Al$_6$PdNi$_5$ [Cmmm, orthorhombic]; ML-r²SCAN; free-carrier plasma frequency: 6.68 eV
Ir$_2$Ni$_4$CrZn$_{12}$Ba$_4$ [Pmmm, orthorhombic]; ML-r²SCAN; free-carrier plasma frequency: 2.53 eV
Th$_8$Nd$_3$ [R-3m, rhombohedral]; ML-r²SCAN; free-carrier plasma frequency: 3.70 eV
CuMnSnS4 [Imma]; ML-r²SCAN; free-carrier plasma frequency: 1.71 eV
RhZn$_3$Nb$_3$TiHf$_2$ [P4/mmm, tetragonal]; ML-r²SCAN; free-carrier plasma frequency: 3.31 eV
Pd$_9$Zr$_4$HfC$_{10}$ [P4mm, tetragonal]; ML-r²SCAN; free-carrier plasma frequency: 3.44 eV
Ga$_3$Al$_4$ [Pmmm, orthorhombic]; ML-r²SCAN; free-carrier plasma frequency: 9.91 eV
TaBa$_{12}$Ge$_3$O$_5$ [I4, tetragonal]; ML-r2SCAN, from the Fermi surface; ⟨ω$_p$⟩: 1.18 eV
InMn$_2$Hf$_3$ [P4/mmm, tetragonal]; ML-r²SCAN; free-carrier plasma frequency: 3.05 eV
Al$_4$Cu$_2$BMo$_2$Pd$_4$ [Ibam, orthorhombic]; ML-r²SCAN; free-carrier plasma frequency: 3.20 eV
InPt$_2$La [P6$_3$/mmc, hexagonal]; ML-r²SCAN; free-carrier plasma frequency: 4.71 eV
Co$_3$Zr$_2$Sc [P6$_3$mc, hexagonal]; ML-r²SCAN; free-carrier plasma frequency: 2.44 eV